## Ga3Mo4O8 in P6_3/mmc
ML-r2SCAN results
shear elastic modulus: 61 GPa

## NdMg2(110) on a CaMg2As2(0001) substrate
ML-r2SCAN+rVV10 with HSE06 band edges results
remark: this method failed a lab check; 4f levels left out
Schottky barrier Φ_n: 0.65 eV